Machine-learning estimates, not calculations

- wurtzite BeO (P63mc), Cd_Be-Re_Be complex: ML-HSE06 (remark: shallow levels aren't counted) transition level above valence band (+3/+2) 1.91 eV
- HfO2 (Pca21), substitutional S on the O site and F on the O sublattice on neighbouring sites: ML-estimated HSE06 (remark: shallow levels aren't counted) E(-1/-3) − E_VBM 5.82 eV
- wurtzite GaN (P63mc), Li_i defect paired with one C atom in an interstitial position at nearest-neighbour distance: surrogate HSE06 (remark: shallow levels aren't counted) position of the +3/+2 level above the VBM 0.63 eV
- zinc-blende InP, H_i defect and the Li_i defect on neighbouring sites: estimated HSE06 (remark: shallow levels aren't counted) transition level above valence band (+2/0) 0.82 eV
- β-Si3N4 (P63/m), Si at a N site beside Fe on the Si site: surrogate HSE06 (remark: shallow levels aren't counted) -1/-2 ionization level above the VBM 4.69 eV
- hafnon, HfSiO4, In-on-Hf substitution next to substitutional Mg on the Hf site: estimated HSE06 (remark: shallow levels aren't counted) -2/-3 level, VBM-referenced 1.53 eV
- wurtzite ZnO, Al on the Zn site paired with a C atom occupying a Zn site: surrogate HSE06 (remark: shallow levels aren't counted) thermodynamic +3/+1 level above the valence band 1.82 eV
- wurtzite AlN, Be substituting for Al in the first coordination shell of Na occupying one Al site: estimated HSE06 (remark: shallow levels aren't counted) transition level above valence band (0/-1) 1.16 eV
- monoclinic ZrO2 (P21/c), single Be interstitial and a single In atom replacing Zr side by side: estimated HSE06 (remark: shallow levels aren't counted) energy of the +1/-1 transition above the valence band top 4.52 eV
- β-Ga2O3, Zn on Ga's site next to interstitial O: ML-HSE06 (remark: shallow levels aren't counted) ε(0/-1) − E_V 2.09 eV
- diamond-cubic Ge (Fd-3m), interstitial vanadium next to substitutional sulfur: estimated HSE (remark: shallow levels aren't counted) (+1/0) charge transition level above the VBM 0.6 eV
- 4H-SiC, Cl occupying one C site directly beside As substituting for C: surrogate HSE06 (remark: shallow levels aren't counted) ε(+4/+3) − E_V 1.32 eV